These calculated values have been blurred a little, so none is exact.

The approximate r2SCAN energy of segregation from the silicon interior to the interface for In in place of Ge or Si at the interface of Si0.75Ge0.25 on Si(110) (1.19×10¹⁴ per cm²) (remark: the alloy is an ordered stand-in) is -0.09 eV.
Method: approximate HSE06; property: energy of segregation from the silicon interior to the interface; structure: the Si0.5Ge0.5/Si(110) heterostructure with an interfacial Ge or Si atom replaced by Bi (1.19 × 10¹⁴ atoms per square centimeter) (remark: the alloy is an ordered stand-in); value: 0.01 eV.
Entry for the GaAs/Ge(110) heterojunction with Se replacing an interfacial Ge atom (1.46 × 10¹⁴ atoms per square centimeter): approximate HSE06 energy of segregation from the germanium interior to the interface = -0.42 eV.
Going by approximate r2SCAN, the energy of segregation from the silicon interior to the interface for the Si0.75Ge0.25/Si(110) heterojunction with H incorporated interstitially at the interface (1.19 × 10¹⁴ atoms per square centimeter) (remark: the alloy is an ordered stand-in) should be about 0.04 eV.
The approximate r2SCAN functional places the dopant energy at the interface relative to that in bulk Si0.5Ge0.5 for the Si0.5Ge0.5/Si(110) heterojunction with F incorporated interstitially at the interface (1.19 × 10¹⁴ atoms per square centimeter) (remark: the alloy is an ordered stand-in) at 0.0 eV.
Estimated dopant energy at the interface relative to that in bulk In0.5Al0.5As for C incorporated on As or P sites at the In0.5Al0.5As/InP(001) heterojunction interface (1.43 × 10¹⁴ atoms per square centimeter) (approximate r2SCAN): 0.2 eV.
Checked the approximate r2SCAN dopant energy at the interface relative to that in bulk GaN for Sc in place of Al or Ga at the interface of Al0.25Ga0.75N on GaN(0001) (0.95×10¹⁴ per cm²) and got -0.04 eV.
